* Ba<sub>2</sub>ScGaS<sub>5</sub> in Cmc2<sub>1</sub>, #36: ML-r²SCAN+rVV10 effective mass (holes) 1.41 m_0
* Al<sub>3</sub>Tl<sub>12</sub>CrO<sub>16</sub> in Imm2, #44: ML-r²SCAN+U effective mass (holes) 7.0 m_0